Machine-learning estimates, not calculations

crystal	symmetry	system	functional	remark	result
rutile GeO2	-	S-on-O substitution with one Al atom in place of a host Ge atom as its nearest neighbour	ML-HSE06	-	fixed-charge binding energy (q = 0) 0.61 eV
HfO2	Pca21	vacancy-mediated tellurium diffusion, polar orthorhombic, on O's site, paired with a vacancy of O, charge +2	estimated r2SCAN	-	activation energy for migration 2.33 eV
corundum (Al2O3)	-	Si on Al's site next to interstitial K	ML-predicted HSE06	-	binding energy of the pair in charge state -2 2.37 eV
Cu2O	Pn-3m	nearest-neighbor pair of a vacancy on the O site and Y in place of one Cu atom	ML-predicted HSE06	-	complex binding energy, Y_Cu(0) + v_O(0) → Y_Cu–v_O(0) 0.37 eV
wurtzite AlN	-	first-neighbour pair formed by a single Mn atom replacing Al and one S atom in place of a host N atom	ML-predicted HSE06	shallow levels aren't counted	transition level for 0/-1 relative to the VBM 5.4 eV
α-quartz SiO2	-	Te in place of one O atom paired with a F interstitial	estimated HSE06	-	neutral-state association energy 2.44 eV
HfZrO4	Pc	Fe_Zr-Sr_Hf complex, an ordered alloy	estimated HSE06	-	binding energy (attraction positive) for Fe_Zr(-2) + Sr_Hf(-2) → Fe_Zr–Sr_Hf(-4) -0.39 eV
GaSb	-	Ta_i^+3, zinc-blende	estimated HSE06	-	diffusion barrier 1.67 eV
rutile SnO2	-	interstitial Ti with charge +2	ML-predicted HSE06	-	diffusion barrier 1.5 eV
silicon	-	Ag_Si-Te_Si pair	ML-estimated HSE06	-	binding energy (positive if they attract) (Ag_Si(-1) + Te_Si(0) → Ag_Si–Te_Si(-1)) 2.16 eV
InGaZnO4	P2/m	La in place of one Zn atom next to substitutional W on the In sublattice, an ordered alloy	ML-estimated HSE06	shallow levels aren't counted	transition level above valence band (+4/+3) 1.82 eV
monoclinic ZrO2	-	Ca_Zr-S_O complex	surrogate HSE06	-	charge-conserving binding energy for Ca_Zr(-2) + S_O(0) → Ca_Zr–S_O(-2) 0.33 eV
4H-SiC	-	first-neighbour pair formed by an extra Ni atom between lattice sites and B at a site normally held by Si	ML-estimated HSE06	-	E_B (neutral) 2.33 eV
2H-WS2	-	vacancy on the S sublattice adjacent to K at an interstitial site	ML-predicted HSE06	-	neutral binding energy 1.32 eV
SiGe, ordered as zinc blende (the real alloy is random)	-	P replacing a Ge atom next to S in place of one Ge atom	ML-HSE06	-	binding energy (Fermi level at mid-gap) 0.07 eV
CaF2	Fm-3m	Zn on the Ca sublattice next to the Be-on-Ca substitution	ML-predicted HSE06	-	binding energy (positive if they attract) (between neutral defects) 0.43 eV
Ga2O3	C2/m	Ta_int [+4], β-phase	ML-r2SCAN	-	long-range migration barrier 1.48 eV
zinc-blende GaAs	F-43m	In on Ga's site next to interstitial Be	estimated HSE06	shallow levels aren't counted	ε(+2/0) above the valence band maximum 1.02 eV
zinc-blende AlAs	-	Br replacing an As atom next to substitutional Te on the As sublattice	ML-predicted HSE06	-	association energy for Br_As(+2) + Te_As(+1) → Br_As–Te_As(+3) -0.62 eV
zinc-blende ZnS	F-43m	nearest-neighbour pair of a single I atom replacing S and C at a site normally held by Zn	estimated HSE06	-	energy released by the reaction C_Zn(-2) + I_S(+1) → C_Zn–I_S(-1) 2.1 eV
C	Fd-3m	Au_C-Be_i complex	estimated HSE06	-	binding energy of the complex formed via Au_C(-2) + Be_i(0) → Au_C–Be_i(-2) 3.3 eV
ZnO	-	diffusing C interstitials [-2], wurtzite	ML-estimated r2SCAN	-	long-range migration barrier 1.47 eV
cubic InP	F-43m	B_In substitutional defect as a nearest neighbour of an extra F atom between lattice sites	ML-estimated HSE06	-	association energy for B_In(0) + F_i(+1) → B_In–F_i(+1) 0.48 eV
anatase TiO2	-	complex of F at an interstitial site and substitutional Si on the O site at nearest-neighbour separation	ML-estimated HSE06	-	fixed-charge binding energy (q = -3) 0.23 eV
zinc-blende ZnSe	F-43m	Ge-on-Zn substitution next to an empty Zn lattice site	ML-predicted HSE06	shallow levels aren't counted	position of the +2/+1 level above the VBM 0.04 eV
germanium	-	first-neighbour pair formed by a single Si atom replacing Ge and a single In atom replacing Ge	surrogate HSE06	-	binding energy of the neutral pair 0 eV
cubic BAs	F-43m	interstitial H atom next to Li at an interstitial site	estimated HSE06	-	binding energy with the Fermi level at the valence band's top -0.19 eV
wurtzite GaN	P63mc	Be on Ga's site next to interstitial N	ML-estimated HSE06	shallow levels aren't counted	ε(+2/+1) referenced to the valence band edge 0.87 eV
La2O3	P-3m1	interstitial Bi, q = -1, hexagonal	ML-predicted r2SCAN	-	energy barrier for diffusion (excluding formation) 0.75 eV
TiC	Fm-3m	W hopping via vacancies, rock-salt, on Ti's site, paired with a vacancy of Ti	ML-r2SCAN	-	activation energy for migration 5.55 eV
MgO	Fm-3m	Hf on Mg's site next to interstitial vanadium (V, which isn't a vacancy)	ML-predicted HSE06	-	E_b (positive if bound) for neutral defects 1.19 eV
In0.5Ga0.5As, with In and Ga in alternate (001) planes (the real alloy is mostly random)	-	mobile interstitial Be in the 0 charge state	ML-estimated r2SCAN	-	migration barrier 0.82 eV